Neural-network predictions for real and hypothetical materials (not calculations).

formula, symmetry, case, functional, remark, result
YZrF7, P21, -, ML-DFT-r2SCAN, -, static dielectric constant 7.7
Cl13Na5Zr2, "C2/m, #12", (20-1) slab, ML-DFT-r2SCAN, -, ionization potential (IP) 7.70 eV
CeO6Ti2, "C2/c, #15", T = 300 K, ML-DFT-r2SCAN, -, isotopically pure κph 3.6 W/m·K
Si4Ta3Tm2, "P21/c, #14", -, ML-DFT-PBEsol, -, modulus of rigidity 109 GPa
CoZr3, "Pm-3, #200", -, ML-DFT-r2SCAN, -, predicted E_gap 0.00 eV
Nb2Te2S, P21/m, -, ML-r²SCAN+D4, -, predicted E_gap 0.00 eV
CsHSeO3, P-1, "(100) surface, from the bulk band edges", ML-DFT-r2SCAN, -, ionization potential (IP) 5.96 eV
Al3Sc(111) on ZrO2(110) (polar orthorhombic hafnia structure), -, -, ML-r²SCAN+rVV10 with HSE06 band edges, -, Schottky barrier Φn 1.42 eV
F6InTa, "R-3m, #166", -, ML-r²SCAN+rVV10, -, predicted E_gap 4.20 eV
Cr(110)–Si-ended FeSi-structured CoSi(111) interface, -, -, ML-r²SCAN+rVV10, this method failed a lab check, interfacial work of separation 4.11 J m⁻²
Bi3FeO6, "Cmc21, #36", -, ML-r²SCAN+U and HSE06, -, static dielectric constant 38.6
BeCaS2, "P63mc, #186", -, ML-r²SCAN+rVV10, -, formation energy from the elements -1.64 eV/atom